Fe–Ca–Al metallic glass (59 at.% Fe, 22 at.% Ca and 19 at.% Al) was studied in ML-r²SCAN (remark: a learned potential made the glass), where its dens. equals 4.47 g/cm3.